| Crystal | Symmetry | Method | Lowest plasmon energy [eV] |
|---|---|---|---|
| Cu3Ir4Al intermetallic | #51 | ML-DFT-r2SCAN | 21.4 |
| barium tin yttrium telluride (Ba3Sn3YTe8) | #166 | ML-r²SCAN+rVV10 | 12.0 |
| NiPd16Au7 intermetallic | #225 | ML-DFT-r2SCAN | 18.8 |
| LaSc6Ca2 | P4/mmm | ML-DFT-r2SCAN | 10.8 |
| Y2In intermetallic | #139 | ML-DFT-r2SCAN | 12.4 |
| Zr6Os7Rh16 | Fm-3m | ML-DFT-r2SCAN | 11.2 |
| ZrRh5Zn4 intermetallic | #12 | ML-DFT-r2SCAN | 14.4 |
| CuAuAl2 intermetallic | #139 | ML-DFT-r2SCAN | 16.0 |
| Sc4TiCu5 intermetallic | #12 | ML-DFT-r2SCAN | 13.3 |
| Ta3Cr8Ga intermetallic | #156 | ML-DFT-r2SCAN | 21.0 |
| strontium iron germanide (Sr4Fe5Ge2) | #10 | ML-DFT-r2SCAN | 11.8 |
| Ir3In2Al2ZrLa3 | #71 | ML-DFT-r2SCAN | 13.3 |
| ZrBi intermetallic | #63 | ML-DFT-r2SCAN | 16.7 |
| Na2EuSn4 intermetallic | #15 | ML-DFT-r2SCAN | 11.7 |
| ytterbium nickel carbide (Yb4Ni2C5) | #42 | ML-DFT-r2SCAN | 15.2 |
| niobium zinc carbide (Nb10Zn6C) | #162 | ML-DFT-r2SCAN | 18.5 |
| YNiCa2 intermetallic | #63 | ML-DFT-r2SCAN | 9.8 |
| Na4SnSb | Pmma | ML-DFT-r2SCAN | 9.1 |
| Ti5Se5P6 | Amm2 | ML-DFT-r2SCAN | 19.8 |
| Ta2Pt intermetallic | #69 | ML-DFT-r2SCAN | 17.5 |
| YLiPt2Ca2 intermetallic | #164 | ML-DFT-r2SCAN | 10.2 |
| CuSb2MoIr4 | #164 | ML-DFT-r2SCAN | 18.5 |
| calcium platinum zinc silicide (Ca2Pt3Zn4Si) | #115 | ML-DFT-r2SCAN | 12.6 |
| Sr5Sc15Zn16Ag4 intermetallic | #123 | ML-DFT-r2SCAN | 12.1 |